Values estimated by a neural network (not first-principles results).

Within ML-r²SCAN, Ag₆Sc₂Ge [R3̄m] (remark: probably metallic, and in good metals electrons carry most of the heat) is found to have a κ_min of 0.577 W/(m·K).

MnWY₂Si₂C [Cm] was studied in ML-r²SCAN, where its stiffness matrix element C66 equals 82.8 GPa.

Within ML-r2SCAN+rVV10, a CuZn(110) coating on KCl(110) (rock salt structure) (remark: this method failed a lab check) is found to have a θc of 142 °.

GaRh₅Nb₄ [Pmmm] was studied in ML-r²SCAN, where its ħω_p (intraband, unscreened) equals 5.52 eV.

HfY₂S₅ [Cmcm] was studied in ML-r²SCAN, where its vibrational contribution to the free energy at 298 K equals -11 meV atom⁻¹.

Ti4AlZn2Cu2 [C2/m] was studied in ML-r²SCAN, where its reflectance at a wavelength of 650 nm equals 55.0 %.

LiRbP₂O₆ [Fdd2] (temp. 300 K) was studied in ML-r²SCAN, where its volumetric specific heat at constant volume equals 1.86 MJ/(m³ K).

Mn₂LaSr₃O₉ [Pna2₁] was studied in ML-r2SCAN+U, where its incompressibility K equals 123 GPa.

NpCeBa₂O₆ [Fm3̄m] was studied in ML-r²SCAN, where its V/N equals 17.7 A^3/atom.

Within ML-r²SCAN, Gd₆Si₃SeS₂ [C2/m] is found to have a ρλ product along the least favorable axis of 81 ×10⁻¹⁶ Ω m².

Pd7Pt4Ag [P-3] was studied in ML-r²SCAN, where its rms band velocity at the Fermi level equals 2.88 ×10⁵ m/s.

Ti₄AlS₈ [P1] was studied in ML-r²SCAN, where its V/N equals 18.9 A^3/atom.